Crystal  Symmetry  Theory  Result
wakefieldite (YVO4)  -  ML-r2SCAN, quasi-harmonic to first order  direction-averaged linear expansion coefficient α_L(300 K) computed with the r2SCAN functional 3.6 ppm/K
Ti4SnC3  P63/mmc  ML-r2SCAN, quasi-harmonic to first order  direction-averaged linear expansion coefficient α_L(300 K) computed with the r2SCAN functional 7.0 ppm/K
YRh2Si2  I4/mmm  ML-DFT (r2SCAN)  orientation-averaged linear expansion coefficient α(300 K) 8.1 ppm/K
Ta2Os2C3  R-3m  ML-r2SCAN, quasi-harmonic to first order  direction-averaged linear expansion coefficient α_L(300 K) computed with the r2SCAN functional 5.5 ppm/K
Mg2ZnO3  No. 9  ML-r2SCAN, quasi-harmonic to first order  direction-averaged linear expansion coefficient α_L(300 K) computed with the r2SCAN functional 4.7 ppm/K
Gd7Tm14Ti3CoNi9  No. 9  ML-r2SCAN, quasi-harmonic to first order  direction-averaged linear expansion coefficient α_L(300 K) computed with the r2SCAN functional 10.1 ppm/K
ScZr3Fe2Al6  No. 160  ML-r2SCAN, quasi-harmonic to first order  direction-averaged linear expansion coefficient α_L(300 K) computed with the r2SCAN functional 9.4 ppm/K
LiAlV2BN  No. 194  ML-r2SCAN, quasi-harmonic to first order  direction-averaged linear expansion coefficient α_L(300 K) computed with the r2SCAN functional 9.5 ppm/K
Hf2TiB6  No. 191  ML-r2SCAN, quasi-harmonic to first order  direction-averaged linear expansion coefficient α_L(300 K) computed with the r2SCAN functional 5.3 ppm/K
LaGa2Ge3As6  No. 9  ML-r2SCAN+rVV10, quasi-harmonic to first order  direction-averaged linear expansion coefficient α_L(300 K) computed with the r2SCAN functional 7.6 ppm/K
YHf2In  No. 63  ML-r2SCAN, quasi-harmonic to first order  direction-averaged linear expansion coefficient α_L(300 K) computed with the r2SCAN functional 8.9 ppm/K
Mn2B  No. 70  ML-DFT (r2SCAN)  orientation-averaged linear expansion coefficient α(300 K) 9.0 ppm/K
YNb2Ir  No. 63  ML-r2SCAN, quasi-harmonic to first order  direction-averaged linear expansion coefficient α_L(300 K) computed with the r2SCAN functional 7.0 ppm/K
Ta5P6  No. 193  ML-DFT (r2SCAN)  orientation-averaged linear expansion coefficient α(300 K) 7.2 ppm/K
Zr3Te4  No. 12  ML-r2SCAN, quasi-harmonic to first order  direction-averaged linear expansion coefficient α_L(300 K) computed with the r2SCAN functional 12.3 ppm/K
Ba2Zn2P2O  No. 12  ML-r2SCAN, quasi-harmonic to first order  direction-averaged linear expansion coefficient α_L(300 K) computed with the r2SCAN functional 15.0 ppm/K
PuMnFe2  Cmcm  ML-r2SCAN, quasi-harmonic to first order  direction-averaged linear expansion coefficient α_L(300 K) computed with the r2SCAN functional 14.6 ppm/K
Hf10MgZr13Tc2Sn12  No. 216  ML-r2SCAN, quasi-harmonic to first order  direction-averaged linear expansion coefficient α_L(300 K) computed with the r2SCAN functional 8.0 ppm/K
KLaO2  R-3m  ML-r2SCAN, quasi-harmonic to first order  direction-averaged linear expansion coefficient α_L(300 K) computed with the r2SCAN functional 14.9 ppm/K
Sb3O4  No. 220  ML-r2SCAN, quasi-harmonic to first order  direction-averaged linear expansion coefficient α_L(300 K) computed with the r2SCAN functional 18.4 ppm/K
Ba3Sr2F10  No. 41  ML-DFT (r2SCAN)  orientation-averaged linear expansion coefficient α(300 K) 18.6 ppm/K
Sr6Eu2Bi3O12  No. 161  ML-DFT (r2SCAN)  orientation-averaged linear expansion coefficient α(300 K) 12.0 ppm/K
Ni2Ag3Ir4Au6  No. 123  ML-r2SCAN, quasi-harmonic to first order  direction-averaged linear expansion coefficient α_L(300 K) computed with the r2SCAN functional 13.8 ppm/K
AlC  No. 216  ML-r2SCAN+rVV10, quasi-harmonic to first order  direction-averaged linear expansion coefficient α_L(300 K) computed with the r2SCAN functional 4.6 ppm/K
InAl2P3  Cmcm  ML-r2SCAN, quasi-harmonic to first order  direction-averaged linear expansion coefficient α_L(300 K) computed with the r2SCAN functional 4.5 ppm/K
Hf12Ta4In3Ga4Si  No. 115  ML-r2SCAN, quasi-harmonic to first order  direction-averaged linear expansion coefficient α_L(300 K) computed with the r2SCAN functional 7.9 ppm/K
Mg4Mn6O19  No. 197  ML-r2SCAN, quasi-harmonic to first order  direction-averaged linear expansion coefficient α_L(300 K) computed with the r2SCAN functional 7.7 ppm/K
EuSi2  No. 191  ML-DFT (r2SCAN)  orientation-averaged linear expansion coefficient α(300 K) 16.4 ppm/K
Ba3Ni5RhPb  No. 99  ML-r2SCAN, quasi-harmonic to first order  direction-averaged linear expansion coefficient α_L(300 K) computed with the r2SCAN functional 15.0 ppm/K
MnO2  Pbcn  ML-DFT (r2SCAN)  orientation-averaged linear expansion coefficient α(300 K) 4.8 ppm/K
IrB2  No. 84  ML-DFT (r2SCAN)  orientation-averaged linear expansion coefficient α(300 K) 4.4 ppm/K
Ta3Ge4  No. 139  ML-DFT (r2SCAN)  orientation-averaged linear expansion coefficient α(300 K) 9.0 ppm/K